# Approximate values from a learned model for materials that may not exist (not calculations)

Calculations on the (10-12) surface of CoNiPt4 (P3m1) with ML-RPBE yield a surface energy of 1.37 J m⁻².
With ML-r²SCAN, we obtain for As$_2$Au$_2$MgSn (P$\bar{3}$m1) a heat of formation of -0.17 eV per atom.
With ML-HSE06, we obtain for MgO$_{12}$Sr$_2$Te$_3$ (R3m) a predicted band gap E$_g$ of 3.33 eV.
With ML-r²SCAN, we obtain for MgSnTa (P4/nmm) an intrinsic resistivity at 300 K of 23.5 uOhm cm.
With ML-r2SCAN with HSE06's shift, we obtain for amorphous zirconium-lead-tellurium (45 at.% Zr, 23 at.% Pb and 32 at.% Te) (remark: a learned potential made the glass; this method failed a lab check) a predicted Tauc gap of 1.72 eV.
Calculations on GeKO$_5$Ta (Pna2$_1$) with ML-r²SCAN yield a heat of formation of -2.52 eV per atom.
Calculations on O$_{13}$S$_3$Sn$_8$ (P1) with ML-r²SCAN yield a G of 37.6 GPa.
Calculations on the interface between VPd$_3$ and Si (110), with interfacial Sc with ML-r2SCAN with HSE06 band edges (remark: this method failed a lab check) yield a Schottky barrier Φ$_n$ of 0.51 eV.